# ML estimates for known or invented materials

| compound | symmetry | case | theory | remark | result |
|---|---|---|---|---|---|
| Ta5B6 contact to GaAs(110) | - | - | ML-DFT (r2SCAN) | - | interface energy 1.75 J/m² |
| B1 KI(100) on an orthorhombic Bi2TeO6(010) substrate | - | - | ML-r2SCAN+rVV10 with HSE06 band edges | - | barrier height for holes going from KI to Bi2TeO6 0.58 eV |
| Sn(100) on CaF2(111) (fluorite structure) | - | - | ML-r2SCAN+rVV10 with HSE06 band edges | - | n-type barrier height 3.91 eV |
| Rh(001) bonded to scheelite-type HfGeO4(001) | - | - | ML-r2SCAN+rVV10 | this method failed a lab check | W_sep 1.56 J/m² |
| Co5VNb3Sb5 | I-4, tetragonal | - | ML-r2SCAN+rVV10 | - | compression modulus 161 GPa |
| W(110) bonded to rock salt-type KCl(001) | - | - | ML-r2SCAN+rVV10 | this method failed a lab check | W_sep 0.41 J/m² |
| P in Cu at 650 K | - | - | ML-DFT (r2SCAN) | - | GB segregation free energy -0.85 eV |
| thallium neodymium sulfide (TlNdS2) | R-3m | substitutional cobalt on the neodymium site | ML-hybrid DFT (HSE06) | further charges may be stable; 4f levels left out | (0/−) CTL above the VBM 0.00 eV |
| Ti2BaCl11 | Ibam, orthorhombic | - | ML-hybrid DFT (HSE06) | - | estimated E_gap 0.00 eV |
| In0.3125Ga0.6875As0.75Sb0.25/InxAl1−xAs (x = 0.8125), pseudomorphic on In0.235Ga0.765As(001) | - | - | ML-HSE06 + spin-orbit coupling | this method failed a lab check | barrier height for holes going from In0.3125Ga0.6875As0.75Sb0.25 to In0.8125Al0.1875As 0.31 eV |
| LaRh2 contact to SiGe(001) | - | - | ML-DFT (r2SCAN) | - | interface energy -0.64 J/m² |
| amorphous Ge17Se47Te36 | - | - | ML-DFT (r2SCAN) | a learned potential made the glass | static dielectric constant 15.1 |
| (100) WO3 surface | Pnma, orthorhombic | - | an ML model of the study of adsorption in HSE06+D4 (starting from r2SCAN's structures) | - | adsorption energy E_ads of CO calculated using HSE06 with the D4 dispersion correction -0.44 eV |
| TiK2O3 | Cmcm, orthorhombic | aluminum substituting for titanium (AlTi), optimal growth conditions for forming the defect | ML-r2SCAN with HSE06 band edges | further charges may be stable | energy of defect formation with the Fermi level at the gap centre 0.49 eV |
| CuNiTiSc | F-43m, cubic | - | ML-DFT (r2SCAN) | - | plasma frequency 3.94 eV |
| orthorhombic Ag2GeO3(001) on a B1 NaI(100) substrate | - | - | ML-r2SCAN+rVV10 with HSE06 band edges | - | barrier height for holes going from Ag2GeO3 to NaI 0.48 eV |
| Si0.0625Ge0.9375/Ge on MgS(001) | - | - | ML-HSE06 + spin-orbit coupling | this method failed a lab check | barrier height for holes going from Si0.0625Ge0.9375 to Ge -0.02 eV |
| cubic NaF(100) on a rhombohedral ScCl3(0001) substrate | - | - | ML-r2SCAN+rVV10 with HSE06 band edges | - | barrier height for holes going from NaF to ScCl3 0.43 eV |
| BaSnOS | Pbcm | - | ML-r2SCAN+rVV10 | - | estimated E_gap 2.31 eV |
| Cu5Ir3 | Cmmm | (001) surface | ML-DFT (r2SCAN) | - | r2SCAN-calculated adsorption energy E_ads for HCOO -1.74 eV |
| Zr4IrC2 | Cmcm | - | ML-DFT (r2SCAN) | - | ρ(300 K) 49 μΩ·cm |
| monoclinic Y2GeO5(10-1)/half-Heusler LiAlGe(110) interface | - | - | ML-r2SCAN+rVV10 | this method failed a lab check | W_sep 1.21 J/m² |
| Na(110) bonded to BN(0001) (layered boron nitride type) | - | - | ML-r2SCAN+rVV10 with HSE06 band edges | - | n-type barrier height 1.53 eV |
| AlSb/In0.5Al0.5As on GaSb(001) | - | - | ML-HSE06 + spin-orbit coupling | this method failed a lab check | barrier height for holes going from AlSb to In0.5Al0.5As 0.32 eV |